Surrogate-model predictions

formula	functional	remark	work per unit area to separate the interface into two free surfaces [J m-2]
cubic Co(100) on monoclinic Ba₂TiO₄(001)	ML-predicted r2SCAN+rVV10	this method failed a lab check: work of separation	0.73
Fm-3m Na2Te(111) on R-3m MgAl2Se4(0001)	ML-predicted r2SCAN+rVV10	-	0.18